Surrogate-model predictions

When the La_Hf substitutional defect next to one N atom in an interstitial position in monoclinic HfO2 is calculated with surrogate HSE06 (remark: shallow levels aren't counted), the position of the +2/+1 level above the VBM is 1.24 eV.